{"formula": "Au3 Pd4 Pt1", "sg": "I4/mmm", "xc": "ML-r²SCAN", "width of the hyperbolic region [eV]": 0.000}
{"formula": "Ce1 Mg2", "sg": "P6/mmm", "xc": "ML-r²SCAN", "width of the hyperbolic region [eV]": 0.000}